Properties predicted by machine learning for possibly hypothetical materials (not simulated directly):

ML-DFT-r2SCAN run on Al₃Ca–a-SiO₂ interface (remark: a learned potential made the glass; this method failed a lab check) finished: effective work function = 3.1 eV
ML-DFT-r2SCAN run on Hf3Y on amorphous HfSiO4 with 7 O/nm² between them (remark: a learned potential made the glass; this method failed a lab check) finished: effective work function = 3.7 eV